| crystal | space group | case | functional | isotopically pure lattice thermal conductivity [W/(m K)] |
|---|---|---|---|---|
| trigonal NaFeMoO$_5$ | P3m1, no. 156 | T/K = 300 | ML-r2SCAN+U | 1.8 |